Surrogate-model predictions.

formula, space group, case, method, remark, result
TlYMo2O8, No. 164, -, ML-DFT (r2SCAN), -, electron band mass 1.64 m0
ErV6Sn6(0001) surface, No. 191, -, ML-DFT (r2SCAN), -, surface energy per unit area 1.44 J/m²
a-La0.63Al0.35Te0.02O0.412N0.732, -, -, ML-r2SCAN with HSE06's shift, a learned potential made the glass; this method failed a lab check, estimated band gap energy by the Tauc method 2.90 eV
Bi(ClO3)(SO4), P21/c, -, ML-r2SCAN+rVV10, -, B0 46.8 GPa
Bi2Se3 (0001) covered by Y2C (0001), -, -, ML-r2SCAN+rVV10 with HSE06 band edges, this method failed a lab check, φBn -0.75 eV
LaSi3N5, No. 19, "lanthanum-site sodium, under the most favorable growth conditions for the defect", ML-r2SCAN with HSE06 band edges, further charges may be stable, E_form (EF at midgap) 1.48 eV
bilayer Bi2Te2Se, -, -, ML-r2SCAN+rVV10, this method failed a lab check, reversible work of separation per unit interface area 0.294 J/m²
Cs6GaSb3, No. 11, -, ML-hybrid DFT (HSE06), -, estimated energy band gap 1.14 eV
amorphous 25In2O3-37.5SnO2-37.5ZnO (mol%), -, -, ML-DFT (r2SCAN), a learned potential made the glass, static relative permittivity 15.3
Mg3WN4, Pm, -, ML-DFT (r2SCAN), without LO-TO splitting, maximum zone-center phonon frequency (no LO-TO splitting) 892 1/cm
YF3, No. 176, fluorine-site sulfur, ML-DD-RSH-CAM, further charges may be stable, (1−/0) charge transition level above the VBM 7.41 eV
P63/mmc AuSn(10-11) on Pnnm RuP2(001), -, -, ML-r2SCAN+rVV10 with HSE06 band edges, this method failed a lab check, φBn 0.52 eV
CaVFeCO6, No. 166, -, ML-r2SCAN+U+rVV10, -, G-modulus 51 GPa
amorphous ZrO2 covered by crystalline ScTaC2, -, -, ML-DFT (r2SCAN), a learned potential made the glass, unrelaxed W_sep 2.23 J/m²
Cd2Sn3O8, No. 12, -, ML-DFT (r2SCAN), -, static k value 9.9
SmRhHf, No. 62, -, ML-DFT (r2SCAN), -, ωp 2.75 eV
ordered Rb6Si7.5Ge2.5O23, No. 148, -, ML-hybrid DFT (HSE06), -, high-frequency relative permittivity 2.50
BiIn3S4, No. 9, "interstitial hydrogen atom, under the most favorable growth conditions for the defect", ML-r2SCAN+rVV10 with HSE06 band edges, further charges may be stable, E_form (EF at midgap) 0.51 eV
H13C12ClO2, P-1, -, ML-r2SCAN+rVV10, -, estimated energy band gap 3.32 eV
Cs2KTl3Ga6Br24, No. 148, -, ML-r2SCAN+rVV10, -, electron band mass 1.02 m0
Rb2ZnSnSe4, I-42m, (110) surface, ML-r2SCAN+rVV10, -, surface energy per unit area 0.37 J/m²
Cmcm Nb2B3(010) on R-3 Zn2SiO4(11-20), -, -, ML-r2SCAN+rVV10, this method failed a lab check, work of separation (WoS) 2.48 J/m²
Ca29Sm2O32, I4/mmm, -, ML-DFT (r2SCAN), -, ΔHf -3.24 eV per atom
Se (10-10)/SrS (100), -, -, ML-r2SCAN+rVV10 with HSE06 band edges, -, valence-band offset (film minus the substrate) 0.32 eV